A fitted model's guesses for materials that may not exist (not simulated directly).

compound, theory, unrelaxed work of separation [J/m²]
ML GeS contacted by Ag (110), ML-r2SCAN+rVV10, 0.9
ML ZrSe2 contacted by Ag (111), ML-r2SCAN+rVV10, 0.8
ML Bi2Te3 contacted by Au (100), ML-r2SCAN+rVV10, 0.9
ML MoTe2 contacted by NiSi2 (110), ML-r2SCAN+rVV10, 0.4
ML PtS2 contacted by Zn (10-10), ML-r2SCAN+rVV10, 0.5
ML antimonene contacted by IrO2 (110), ML-r2SCAN+rVV10, 2.4
monolayer h-BN on AuIn2(111), ML-r2SCAN+rVV10, 0.3
ML α-In2Se3 (octahedral In down) contacted by Pb (100), ML-r2SCAN+rVV10, 0.5
ML MoSe2 contacted by Nb (110), ML-r2SCAN+rVV10, 1.7
ML TiS3 contacted by IrO2 (110), ML-r2SCAN+rVV10, 1.4
monolayer MoSSe (Se side down) on Pb(100), ML-r2SCAN+rVV10, 0.4
monolayer PbI2 on In(001), ML-r2SCAN+rVV10, 0.2
monolayer MoSe2 on NbSe2, ML-r2SCAN+rVV10, 0.3
ML antimonene contacted by W (110), ML-r2SCAN+rVV10, 1.9
ML SnS contacted by NbN (100), ML-r2SCAN+rVV10, 1.6
ML GaS contacted by Ru (0001), ML-r2SCAN+rVV10, 1.2
ML GaSe contacted by Ta2Se, ML-r2SCAN+rVV10, 0.3
ML SnSe2 contacted by Y (0001), ML-r2SCAN+rVV10, 7.4
monolayer Bi2Te3 on IrO2(110), ML-r2SCAN+rVV10, 1.4
ML MoSe2 contacted by TiN (110), ML-r2SCAN+rVV10, 1.2
ML antimonene contacted by Ti (0001), ML-r2SCAN+rVV10, 2.2
ML PtS2 contacted by Nb2CS2, ML-r2SCAN+rVV10, 0.3
ML Sb2Te3 contacted by TaC (100), ML-r2SCAN+rVV10, 0.7